Properties predicted by machine learning for possibly hypothetical materials (not simulated directly)

With ML-r²SCAN with HSE06's shift, we obtain for Ge0.78Lu0.22O0.756N0.756 glass (remark: a learned potential made the glass; this method failed a lab check) a predicted Tauc gap of 3.4 eV.
With ML-r²SCAN, we obtain for MgNiAl3 (P4/mmm) a bulk modulus K of 88 GPa.
Calculations on Sr3Lu6Hf2ZrN12 (P-1) with ML-r²SCAN yield a predicted Eg of 0.7 eV.
With ML-r²SCAN, we obtain for the dilute limit of B doping in aluminum (Al) a ΔH_sol (elemental solute reference) of 0.8 eV.
Calculations on ordered AgTe0.25Se0.75 (R-3m) with ML-r²SCAN yield a bulk modulus K of 59 GPa.
Calculations on CaZn4S5 (P3m1) with ML-r²SCAN yield a r2SCAN electronic dielectric constant of 5.1.
Calculations on the dilute limit of Ga doping in titanium (Ti) (P63/mmc) with ML-r²SCAN yield a ΔH_sol (elemental solute reference) of -1.1 eV.